Predictions of a model fitted to DFT.

Q: What does ML-DFT (r2SCAN) give for Be2InN5Si2 in Pm?
A: The electron effective mass is 0.38 mₑ.

Task: estimate the ML-r²SCAN+rVV10 result for Nb3Te4(10-10) (P63/m) on a MoTe2(0001) (P63/mmc) substrate (remark: this method failed a lab check).
Answer: interfacial work of separation 0.52 J/m²